Machine-learning estimates, not calculations

We ran estimated HSE06 on a nearest-neighbor pair of an extra, interstitial sodium atom and substitutional silver on the silicon sublattice in diamond cubic Si and found that its pair binding energy for a Fermi level at mid-gap is 0.57 eV.
When O on La's site next to Sc on La's site in rhombohedral perovskite LaAlO3 is calculated with ML-estimated HSE06, the binding energy for O_La(0) + Sc_La(0) → O_La–Sc_La(0) is 0.41 eV.
When P at a Hf site next to Si replacing a Hf atom in monoclinic HfO2 is calculated with ML-estimated HSE06, the complex binding energy, P_Hf(-1) + Si_Hf(0) → P_Hf–Si_Hf(-1) is 0.79 eV.
When Be on Ga's site next to interstitial Co in monoclinic Ga2O3 is calculated with estimated HSE06, the binding energy in the neutral charge state is 4.03 eV.
We ran ML-predicted HSE06 on Sc occupying one C site with Be on the Si sublattice as its nearest neighbour in 4H-SiC and found that its binding energy (positive if they attract) (Fermi level at the valence band's top) is 3.45 eV.
We ran ML-predicted HSE06 on Re at a site normally held by In adjacent to the O_i defect in bixbyite In2O3 (space group Ia-3) and found that its binding energy (attraction positive) for Re_In(+4) + O_i(0) → Re_In–O_i(+4) is 0.64 eV.
We ran ML-predicted HSE06 on a nearest-neighbor pair of substitutional Ta on the Zn sublattice and a Ta atom occupying an In site in InGaZnO4 (space group P2/m) (an ordered alloy) and found that its binding energy (positive if they attract) (Ta_In(+2) + Ta_Zn(+1) → Ta_In–Ta_Zn(+3)) is -0.32 eV.
We ran ML-estimated HSE06 on Y substituting for Al next to Ga on the Al sublattice in theta-Al2O3 (space group C2/m) and found that its binding energy (attraction positive) for Ga_Al(0) + Y_Al(+1) → Ga_Al–Y_Al(+1) is 0.04 eV.
We ran surrogate HSE06 on the F_O-Na_Ti complex in anatase (TiO2) and found that its binding energy when E_F lies at the host's own trapped hole's level is 0.33 eV.
When one Cl atom in an interstitial position paired with the N interstitial at nearest-neighbour distance in wurtzite AlN is calculated with ML-estimated HSE06, the binding energy for Cl_i(+1) + N_i(+1) → Cl_i–N_i(+2) is 0.43 eV.
We ran ML-predicted HSE06 on the first-neighbour pair formed by the S_N substitutional defect and the Se_N substitutional defect in hexagonal GaN and found that its binding energy (positive if they attract) (S_N(+1) + Se_N(+1) → S_N–Se_N(+2)) is -0.46 eV.
When the Li_Si-Li_i complex in low quartz (SiO2) is calculated with ML-HSE06, the complex binding energy for total charge +1 is 1.41 eV.
We ran ML-HSE06 on the O_F-Cr_i pair in fluorite CaF2 and found that its complex binding energy for total charge +3 is 0.4 eV.
We ran ML-estimated HSE06 on a single Nb atom replacing Cd and P occupying one Te site side by side in zinc-blende CdTe and found that its binding energy with the Fermi level at the valence band's top is 0.26 eV.
We ran ML-estimated HSE06 on an Al_C substitution paired with Zn at a C site in diamond and found that its binding energy associated with Al_C(-1) + Zn_C(-1) → Al_C–Zn_C(-2) is -0.24 eV.
We ran ML-predicted HSE06 on an extra, interstitial copper atom beside gallium substituting for germanium in rutile GeO2 and found that its fixed-charge binding energy for Ga_Ge(-1) + Cu_i(+1) → Ga_Ge–Cu_i(0) is 0.61 eV.
We ran estimated HSE06 on the C_Hf-Na_Zr pair in Hf0.5Zr0.5O2 in hafnia's polar orthorhombic form, with Hf and Zr in alternate (001) planes and found that its binding energy (attraction positive) for C_Hf(-4) + Na_Zr(-3) → C_Hf–Na_Zr(-7) is -1.06 eV.
We ran ML-predicted HSE06 on Al substituting for Ge paired with a Be interstitial in germanium and found that its binding energy in the neutral charge state is 0.89 eV.
When Sn substituting for Ga next to interstitial Li in zinc-blende GaAs is calculated with ML-predicted HSE06, the pair binding energy for a Fermi level at the valence band's top is -0.32 eV.
When Ga occupying one Hf site directly beside Al on the Hf sublattice in HfSiO4 (space group I41/amd) is calculated with ML-HSE06, the defect-pair binding energy for Al_Hf(-1) + Ga_Hf(-1) → Al_Hf–Ga_Hf(-2) is -0.17 eV.
We ran surrogate HSE06 on W on In's site next to a vacancy of In in zinc-blende InP and found that its neutral complex dissociation energy is 2.8 eV.
We ran surrogate HSE06 on W on Zn's site next to a vacancy of Zn in zinc-blende ZnSe (space group F-43m) and found that its reaction energy gain for W_Zn(0) + v_Zn(-2) → W_Zn–v_Zn(-2) is 0.19 eV.